At the ML-r²SCAN+rVV10 level, amorphous Si0.43K0.32P0.25O1.65 (remark: a learned potential made the glass) shows a dens. of 2.35 g/cc. According to ML-r2SCAN, amorphous Mo36N45W19 (remark: a learned potential made the glass) has a dens. of 10.47 g/cc.